# Neural-network predictions for materials that may not exist

ML-r2SCAN+rVV10 run on monolayer phosphorene on graphite finished: unrelaxed work of separation = 0.34 J/m²
ML-r2SCAN+rVV10 run on 2L-HfTeS4 (remark: this method failed a lab check) finished: work of separation = 0.256 J/m²
ML-r2SCAN+U+rVV10 run on MgNiMnF6 in P-31c, (11-21) surface, from the bulk band edges finished: ionization potential = 7.35 eV
ML-DFT-r2SCAN run on Sm6WS12 (0001) in No. 148 (remark: 4f levels left out) finished: ionization potential = 5.96 eV
ML-DFT-r2SCAN run on Y3O4Br in No. 63, T/K = 300 finished: isotopically pure lattice thermal conductivity = 6.1 W/(m K)
ML-r2SCAN with HSE06's shift run on amorphous Zr56Nb38Ba6 oxide (remark: a learned potential made the glass; this method failed a lab check) finished: estimated Tauc gap = 4.42 eV
ML-r2SCAN+rVV10 run on KGaSnTe3 in No. 63 finished: estimated band gap = 0.04 eV
ML-r2SCAN+rVV10 run on SiC (0001) in No. 190 finished: ionization potential = 5.33 eV
ML-DFT-r2SCAN run on amorphous W72Mo6Ge22 alloy (at.%) (remark: a learned potential made the glass; the modulus is about 15% above a fully relaxed glass's) finished: Young's modulus = 187 GPa
ML-DFT-r2SCAN run on Al36O19 in No. 12, Vac_O^×, O-rich conditions finished: formation energy = 5.24 eV
ML-r2SCAN+rVV10 with HSE06 band edges run on P63/mmc Nb2AlC(0001) on I-42d SiO2(110), fit 2 (remark: this method failed a lab check) finished: electron barrier = 2.64 eV
ML-r2SCAN+rVV10 with HSE06 band edges run on Au(001)/SrO(110) (rock salt type) finished: electron barrier = 2.43 eV
ML-r2SCAN+U run on Na9Al4Mo5O24(PO4) in No. 160 finished: bulk modulus = 77 GPa
ML-r2SCAN+rVV10 run on Cs2Hg3Te4 in No. 72 finished: electron effective mass = 0.273 m_e
ML-G0W0 with spin-orbit coupling run on Li3Ca9Nb3As2Se12 in No. 15 finished: estimated band gap = 1.02 eV
ML-r2SCAN+U run on MgFe2PtO6 (11-23) in No. 146 finished: ionization potential = 5.98 eV
ML-DFT-r2SCAN run on SrGa2As2O7 in No. 155 finished: estimated band gap = 4.51 eV
ML-DFT-r2SCAN run on a-Al0.49Hf0.27Zr0.24O1.388N0.245 (remark: a learned potential made the glass) finished: static dielectric constant = 16.1
ML-HSE06 + spin-orbit coupling run on Zn0.125Cd0.875Se0.875Te0.125–In0.6875Al0.1875Ga0.125As heterointerface, pseudomorphic on GaSb(110) (remark: this method failed a lab check) finished: electron barrier from the first layer into the second = -0.24 eV
ML-r2SCAN+rVV10 run on NdTcO4(CO3) in No. 45, (010)-oriented surface (remark: 4f levels left out) finished: ionization potential = 8.15 eV
ML-DFT-r2SCAN run on Bi2VO5 (100) in No. 15 finished: ionization potential = 3.96 eV
ML-DFT-r2SCAN run on Ti7V6Zn15N21 (0001) in No. 148 finished: work function = 4.41 eV
ML-HSE06 + spin-orbit coupling run on CdS/GaAs0.3125P0.6875 on Si0.25Ge0.75(110) (remark: this method failed a lab check) finished: hole barrier from the first layer into the second = -1.05 eV
an ML model of the study of a defect (r2SCAN, against HSE06's band edges) run on BiNbO4 in No. 52, H_i (remark: further charges may be stable) finished: defect's formation energy in mid-gap, under the growth that favours it = 0.01 eV